Neural-network predictions for materials that may not exist (not first-principles results):

ML-r2SCAN+rVV10 predicts that the niobium monoxide-structured NbO (110)–Ga (010) interface (remark: this method failed a lab check) has an interfacial work of separation of 2.47 J m-2. ML-r2SCAN+rVV10 with HSE06 band edges gives the GeO₂ (100) (rutile type)–Pd (111) interface an n-SBH of 0.00 eV. ML-DFT-r2SCAN gives magnesium metaborate (#97) a K0 of 159 GPa. ML-r2SCAN+rVV10 with HSE06 band edges gives a PtCoO₂ (0001)/MnTe (112̄0) stack (remark: this method failed a lab check) an n-SBH of 0.65 eV. ML-DFT-r2SCAN predicts that YMgAl₄Ga₄Ni₄ (#41) has a modulus of elasticity in shear of 73 GPa. ML-DFT-r2SCAN gives La₆Al₉SnBi₂Au₁₂ (#111) an E_form of -0.77 eV/atom. ML-r2SCAN+rVV10 predicts that the LuPd (110)/PbBi₂S₄ (001) interface (remark: this method failed a lab check) has an interfacial work of separation of 2.01 J m-2. ML-DFT-r2SCAN gives PtMgBi₂Sn₂ (#85) an E_form of -0.19 eV/atom. ML-r2SCAN+rVV10 predicts that glassy Hf₀.₉₄Al₀.₀₆OxNy (N/(N+O) = 0.5) (remark: a learned potential made the glass) has a formation energy relative to the pure elements of -2.67 eV/atom. ML-HSE06 + spin-orbit coupling predicts that an InₓGa₁₋ₓP (x = 0.375)/In₀.₆₈₇₅Ga₀.₃₁₂₅As₀.₅P₀.₅ heterostructure, strained to GaAs (001) (remark: this method failed a lab check) has a band offset VBM(first layer) − VBM(second layer) of -0.39 eV. ML-DFT-PBEsol predicts that Ni₂Ru₁₁InTe₄ (#47) has a K0 of 147 GPa. ML-DFT-r2SCAN predicts that (In,Ta)Ox-inserted amorphous SiO₂/HfO₂ (inserted cations: 75% In, 25% Ta) (remark: a learned potential made the glass; this method failed a lab check; the HfO2 is largely crystalline) has a ΔVth of -0.116 V. ML-DFT-r2SCAN predicts that CdRu on amorphous HfSiO4 (remark: a learned potential made the glass) has a W_sep (unrelaxed) of 0.39 J m-2. ML-DFT-r2SCAN predicts that glassy Zn₀.₄₄W₀.₂₈Ge₀.₁₅Si₀.₁₃O₁.₈₄ (remark: a learned potential made the glass) has a low-frequency dielectric constant of 9.6. ML-DFT-HSE06 gives Cl on the O site in Sr₂Ag₂O₃ (#43) (remark: further charges may be stable) a transition level ε(0/+1) measured from the VBM of 2.27 eV. ML-DFT-r2SCAN gives (W,Dy)Ox-inserted amorphous SiO₂/HfO₂ (inserted cations: 75% W, 25% Dy) (remark: a learned potential made the glass; this method failed a lab check; the HfO2 is largely crystalline) a ΔVth of -0.201 V. ML-DFT-r2SCAN predicts that crystalline Pt3AlC4 on amorphous Al2O3 (remark: a learned potential made the glass) has a W_sep (unrelaxed) of 1.84 J m-2. ML-DFT-r2SCAN gives US₂O₉ (#2) a static k value of 6.34. ML-HSE06 with spin-orbit coupling where it matters, averaged at 300 K, over all directions gives Cu₂HgSiTe₂S₂ (#5) (carriers: holes) a HSE06 mean hole effective mass mh* of 0.56 mₑ. ML-r2SCAN+rVV10 predicts that Gd₄As₃ (#220) has a modulus of elasticity in shear of 43.5 GPa. an ML model of a dielectric-dependent hybrid + spin-orbit coupling predicts that a NaTaO₃/SrSnO₃ heterostructure, strained to Ba₀.₅Pb₀.₅Ti₀.₂₅Ge₀.₇₅O₃ (001) (remark: this method failed a lab check) has a band offset VBM(first layer) − VBM(second layer) of 0.41 eV. ML-DFT-r2SCAN gives BaSrZrO₄ (#107) an E_form of -3.39 eV/atom. ML-r2SCAN with HSE06 band edges predicts that a LaS/InAlAs₂ (110) stack (remark: this method failed a lab check) has an n-SBH of 0.54 eV. ML-DFT-HSE06 predicts that MgAuScO₃ (#160) has a high-frequency relative permittivity of 4.90. ML-r2SCAN+rVV10 gives the (001) surface of KNH2 (P21/m) (from the bulk band edges) an ionization potential of 3.93 eV. ML-DFT-r2SCAN predicts that La6Co2Ge (Immm) has an E_form of -0.20 eV/atom. ML-DFT-r2SCAN predicts that an amorphous SiO₂–HfO₂ dielectric stack whose Ga–Sn–O interlayer contains 3.6×10¹⁴ cations per square centimetre (50% Ga and 50% Sn) (remark: a learned potential made the glass; this method failed a lab check; the HfO2 is largely crystalline) has a ΔVth of 0.045 V. ML-DFT-r2SCAN predicts that a TiZn₃/CdS (0001) stack has a specific interfacial energy of -0.18 J m-2. ML-r2SCAN+rVV10 with HSE06 band edges predicts that an YSe (100)/PbZrO₃ (001) stack (remark: this method failed a lab check) has an n-SBH of -0.19 eV. ML-DFT-r2SCAN predicts that Ba4Sn4Ge3C (P63/mmc) has a bare plasma frequency ωpl of 2.29 eV. ML-HSE06 + spin-orbit coupling gives an InₓAl₁₋ₓAs (x = 0.625)/InₓAl₁₋ₓP (x = 0.25) heterostructure, strained to InP (001) (remark: this method failed a lab check) a band offset VBM(first layer) − VBM(second layer) of 0.39 eV. ML-DFT-r2SCAN predicts that the La₃Cd/a-SiO₂ interface (remark: a learned potential made the glass) has a W_sep (unrelaxed) of 2.61 J m-2.